Calculated results with some random noise added

Cd_Mg bound to a nearest-neighbour Mg vacancy with charge -2 in MgO (Fm-3m) (rock-salt) was studied in approximate r2SCAN, where its migration barrier (in all three dimensions) equals 1.73 eV.
Al on Zr's site next to Sc on Hf's site in HfZrO4 (Pc) (an ordered alloy) was studied in approximate HSE06 (remark: Al_Zr–Sc_Hf can rearrange into a lower defect), where its binding energy (attraction positive) for Al_Zr(-1) + Sc_Hf(-1) → Al_Zr–Sc_Hf(-2) equals 0.3 eV.
Within approximate HSE06, a single Sc atom replacing Hf as a nearest neighbour of a single H interstitial in polar orthorhombic HfO2 is found to have a binding energy, neutral complex from neutral partners of 5.49 eV.
Within approximate HSE06, the La_Al-Mg_Al complex in α-Al2O3 is found to have an association energy for La_Al(+2) + Mg_Al(0) → La_Al–Mg_Al(+2) of 1.26 eV.
Within approximate HSE06, the Li_Be substitutional defect and Li substituting for Be on neighbouring sites in wurtzite BeO (P63mc) is found to have a pair binding energy at total charge 0 of 0.3 eV.
Within approximate HSE06, F substituting for O paired with a F_i interstitial in crystalline InGaZnO4, with Ga and Zn ordered in rows is found to have a +2/+1 thermodynamic level (from VBM) of 0.5 eV.
Within approximate HSE06, the La_Zr-H_i complex in m-ZrO2 is found to have a charge-conserving binding energy for La_Zr(0) + H_i(+1) → La_Zr–H_i(+1) of -0.03 eV.
Vanadium migration by the interstitial mechanism in SiO2 (P3221) (α-quartz, charge +2, unpaired electrons: 3) was studied in approximate DFT-r2SCAN, where its migration barrier along [0 0 1] equals 0.32 eV.